Estimates for ideal, clean interfaces

{"formula": "monoclinic TaSb2(10-1) covered by orthorhombic WTe2(001)", "xc": "ML-r2SCAN+rVV10", "work of separation [J/m²]": 0.33}
{"formula": "hexagonal NiSb(0001) covered by body-centered cubic Mo(111)", "xc": "ML-r2SCAN+rVV10", "work of separation [J/m²]": 3.81}
{"formula": "tetragonal MgAs4(100) covered by tetragonal BaMoO4(001)", "xc": "ML-r2SCAN+rVV10", "work of separation [J/m²]": 0.52}
{"formula": "tetragonal Sr2Nb5O9(001) covered by cubic NdB6(111)", "xc": "ML-r2SCAN+rVV10", "work of separation [J/m²]": 1.22}